Properties predicted by machine learning for materials that may not exist (not simulated directly):

- ordered In0.875Al0.125As in P3m1: ML-r²SCAN+rVV10 formation energy -0.4 eV/atom